Estimates, from a fitted model

Columns: ML-estimated E_g [eV]; ML-estimated Debye temperature θ_D [kelvins]; ML-estimated highest phonon frequency [cm^-1]; ML-estimated thermal conductivity κ [W/(m K)]
Nd0.96Dy0.04CuS2 is 2.18 301 319 1.1
SrTi0.92Zr0.08O3 is 3.23 512 667 6.8
Mg0.44Mn0.56GeN2 is 2.75 569 800 11
AgBBrN [C2/c] is 3.65 157 1807 1.1
C4.5P1.5H6 is 4.35 247 3228 4.1
RbLiMnF4 is 6.37 366 541 1.6
Ba0.86K0.14O2 [I4/mmm] is 3.82 298 878 1.3
K1.2Rb0.8ScSnTe4 [P2/m] is 1.05 150 220 0.54
LiSnAsS4 is 2.09 228 422 1.1
V4S4N2O27 is 2.79 357 1746 2.3
Ge0.85Sn0.15S is 1.49 255 337 0.9
NaPrS3 is 2.35 256 391 1.1
SbInSe3 is 1.24 175 222 0.69
Cd0.09Zn0.91Se is 2.54 264 225 5.5
Cd0.03Zn0.97Se is 2.61 272 219 9
Ba3V2(SO4)4 is 2.58 330 1205 1.8
AgInSnTe4 is 0.70 156 183 0.8
CdGeGaN3 is 2.46 484 789 14
PAsS is 2.05 205 504 4.2
Li1.9K0.1EuGeSe4 [I-42m] is 2.19 217 345 1.4
CsErHgSe3 is 2.47 151 222 0.58
Rb4CaSe3 is 2.73 154 170 1.2
GaSi0.85Sn0.15AgSe4 is 2.39 214 417 0.68
K2TeWO6 [P21/c] is 3.72 260 955 1.1